# Approximate values from a learned model (not first-principles results)

ML-r²SCAN run on Co2Be6B (No. 189) finished: rigidity modulus = 107 GPa
ML-r2SCAN+rVV10 with HSE06 band edges run on TiAl(101)/GeO2(101) (rutile structure) stack finished: E_c − E_F at the interface = 0.31 eV
ML-r2SCAN+rVV10 run on amorphous magnesium scandium silicon oxide (Mg0.69Sc0.16Si0.15O1.23) (remark: a learned potential made the glass) finished: elastic modulus = 121 GPa
ML-r²SCAN run on OYIn6 (No. 123) finished: ΔH_f = -0.62 eV per atom
ML-r²SCAN run on Li2HgSnSe4 (No. 111) finished: ΔH_f = -0.79 eV per atom
ML-r²SCAN run on amorphous Al35Co44B15Ti6 (remark: a learned potential made the glass) finished: density ρ = 5.80 g cm⁻³
ML-r²SCAN run on DyAl2Si2 (P-3m1), Si and Dy on each other's sites, charge: 0 finished: formation energy of a close antisite pair = 4.55 eV
ML-r²SCAN run on erbium oxide fluoride (No. 166) finished: m_e* = 1.45 m_0
ML-r²SCAN run on WGa4 (Im-3m) (remark: without LO-TO splitting) finished: ω_max(Γ) = 296 cm-1
ML-r²SCAN run on (Ba,Be)O_x-inserted amorphous SiO2/HfO2 (inserted cations: 75% Ba, 25% Be) (remark: a learned potential made the glass; this method failed a lab check; the HfO2 is largely crystalline) finished: threshold-voltage change (ΔV_TH) = -1.161 V
ML-r²SCAN run on Sc5ZrCo6 (No. 65), (010) surface plane finished: surface energy per unit area = 1.85 J m-2
ML-r²SCAN run on Ge(001)–TiCu interface finished: interfacial energy per unit area (γ_int) = -0.26 J m-2
ML-r²SCAN run on Ga4SnGe4Au3 (Pm-3m) finished: average linear thermal expansion coefficient at room temperature = 16.6 ×10⁻⁶ K⁻¹
ML-HSEsol run on CaSr8Zn7S16 (No. 2) finished: estimated electronic band gap = 3.52 eV
ML-r²SCAN run on HoAl3P4 (No. 215) (remark: 4f levels left out) finished: estimated electronic band gap = 1.62 eV
ML-r2SCAN+rVV10 with HSE06 band edges run on Fd-3m Ca2Ta2O7(100) on Fd-3m La2Hf2O7(110) finished: valence band offset of Ca2Ta2O7 with respect to La2Hf2O7 = 1.45 eV